ML-HSE06 predicts that Ca24Hf3RuO32 (space group Pm-3m, cubic) has a below-gap reflectance of 0.09.
ML-r2SCAN and r2SCAN+rVV10 predicts that Tl4In4(BH4)I7 (space group Pm, monoclinic) has a below-gap reflectance of 0.20.